# Approximate values from a learned model for known or invented materials

* Pt₂Ga₂Ba (I4/mmm): ML-r2SCAN meta-GGA lightness in the CIE L*a*b* color space 81
* SnGa₅SbSe₃S (R-3m): ML-r2SCAN+rVV10 cohesive energy E_c including the spin-orbit interaction 3.3 eV atom⁻¹
* CaMnNiPtO6 (P-1): ML-r2SCAN+U ferromagnetic stabilization energy relative to the lowest competing magnetic order -4 meV per magnetic atom
* VNbCu₆S₈ (P-4m2): ML-r2SCAN meta-GGA ω_LO,max 462 cm-1
* melt-quenched amorphous Si0.68Mg0.26La0.06O0.218N0.994: ML-r2SCAN+rVV10 (remark: a learned potential made the glass) ⟨CN_cation⟩ 4.3
* NaO2 (Pbca): ML-r2SCAN and HSE06 ω_LO,max 1001 cm-1
* Sr6Al9Ni4 (C2/m): ML-r2SCAN meta-GGA mean imaginary part of the interband dielectric function from 800 to 2500 nm 35
* CaScAu2Ti2 (P-6m2): ML-r2SCAN meta-GGA Poisson ratio 0.31